YIn3S6 (space group R3); ML-r2SCAN; tensile modulus 73 GPa
Zn0.25Mg0.75Se0.75Te0.25/CdS0.1875Se0.3125Te0.5 on CdS0.3125Te0.6875(001); ML-HSE06 + SOC; predicted band gap of Zn0.25Mg0.75Se0.75Te0.25 2.23 eV